| formula | method | remark | density [g/cm3] |
|---|---|---|---|
| a-Ta–Nb–Zn–O (17 at.% Ta, 9.1 at.% Nb, 4.3 at.% Zn and 69.6 at.% O) | ML-r2SCAN+rVV10 | a learned potential made the glass | 6.35 |
| a-La–Zr–O–N (34.2 at.% La, 8.6 at.% Zr, 34.9 at.% O and 22.3 at.% N) | ML-r2SCAN+rVV10 | a learned potential made the glass | 5.99 |
| amorphous Ge26Se36Te38 | ML-r2SCAN+rVV10 | a learned potential made the glass | 4.82 |
| a-GeSbTeSe (atomic ratio Ge:Sb:Te:Se = 13:28:31:28) | ML-r2SCAN+rVV10 | a learned potential made the glass | 5.38 |
| amorphous Al42La39Nb10Pb9 oxide | ML-r2SCAN+rVV10 | a learned potential made the glass | 5.30 |
| a-Ti–Ba–O (26.7 at.% Ti, 9.9 at.% Ba and 63.4 at.% O) | ML-r2SCAN+rVV10 | a learned potential made the glass | 4.40 |
| a-Zr–Sc–O (30.5 at.% Zr, 3.4 at.% Sc and 66.1 at.% O) | ML-r2SCAN+rVV10 | a learned potential made the glass | 5.39 |
| amorphous NiTiFeB alloy (atomic ratio Ni:Ti:Fe:B = 67:19:6:8) | ML-r2SCAN meta-GGA | a learned potential made the glass | 7.78 |
| a-Zr–Al–Zn–O (20.7 at.% Zr, 13.4 at.% Al, 2.2 at.% Zn and 63.7 at.% O) | ML-r2SCAN+rVV10 | a learned potential made the glass | 4.78 |
| a-Zn–Zr–Sn–Ga–O (16 at.% Zn, 11.7 at.% Zr, 8.6 at.% Sn, 2.7 at.% Ga and 60.9 at.% O) | ML-r2SCAN+rVV10 | a learned potential made the glass | 5.80 |
| a-Si–Nb–O (26.9 at.% Si, 5.5 at.% Nb and 67.6 at.% O) | ML-r2SCAN+rVV10 | a learned potential made the glass | 2.55 |
| a-ZrTe (atomic ratio Zr:Te = 45:55) | ML-r2SCAN+rVV10 | a learned potential made the glass | 6.02 |
| amorphous CoNiTaZr alloy (atomic ratio Co:Ni:Ta:Zr = 61:15:12:12) | ML-r2SCAN meta-GGA | a learned potential made the glass | 9.96 |
| a-In–W–Si–Zn–O (20 at.% In, 7.4 at.% W, 4.9 at.% Si, 2.8 at.% Zn and 64.9 at.% O) | ML-r2SCAN+rVV10 | a learned potential made the glass | 6.23 |
| a-Si–Al–Ca–O (18.3 at.% Si, 10.7 at.% Al, 9.2 at.% Ca and 61.8 at.% O) | ML-r2SCAN+rVV10 | a learned potential made the glass | 2.66 |
| amorphous Nb63Zr8Ta14Mo15 | ML-r2SCAN meta-GGA | a learned potential made the glass | 9.36 |